Estimates, from a fitted model

For each compound: ML-estimated lattice thermal conductivity [W m⁻¹ K⁻¹]; ML-estimated volume per atom [Å³]; ML-estimated thermal conductivity [W/(m K)]; ML-estimated formation enthalpy [eV/atom]
NbAlIr2: 9, 14.92, 19.5, -0.73
LaSi2Ir (Immm, #71): 5.3, 19.13, 18.3, -0.95
LaFeTa2: 5.4, 20.0, 4.16, 0.03
Zr5Fe2.2Sb0.8: 5.2, 19.40, 5.4, -0.39
Ta0.7614N0.0486CoSb: 2.7, 17.58, 3.43, -0.32
AlVCu2: 8, 13.08, 22.6, -0.11
EuGaO (Pnma, #62): 3.3, 18.21, 2.36, -2.14
LaFe4Si12: 6.7, 13.93, 7.0, -0.36
half-Heusler ZrCoAs: 16, 15.56, 13.5, -0.93
NbFeSn: 6.1, 17.98, 8.0, -0.15
ScSiS3: 5.8, 21.3, 4.44, -1.50
ErP2Pd2: 4.2, 15.97, 22.2, -0.98
Ta2As0.05CS0.95: 15, 13.89, 18.7, -0.87
ordered Sr0.75Ca0.25AgSb: 1.0, 26.9, 1.17, -0.74
CaPdP: 3.2, 18.96, 19.6, -1.09
Ta0.81Co0.9Pd0.1Sb: 2.5, 17.65, 2.87, -0.31
TbNi4Pt (F-43m, #216): 6.1, 14.15, 27.4, -0.45
P1.915Pb0.106Te2.9194Se0.0596: 0.58, 28.5, 1.04, 0.01
CuPd4: 6.4, 14.25, 73, -0.05
Cs2AgSb: 0.51, 41.0, 0.63, -0.45
Ta0.81Co0.8Mn0.2Sb (F-43m, #216): 3.0, 17.81, 4.08, -0.29
AlAsSe3: 1.5, 25.3, 1.31, -0.56
TiCo2P: 11, 11.68, 9.9, -0.80
Sc6Br7B16 (Fm-3m, #225): 15, 13.92, 12.1, -0.96
Ta0.81CoSb0.98As0.02: 3.0, 17.64, 3.89, -0.32
ErS3: 5.0, 20.7, 3.47, -1.54
TiCuSb: 3.6, 17.46, 6.7, -0.38
CuHgBiTe3: 0.51, 29.4, 0.66, -0.20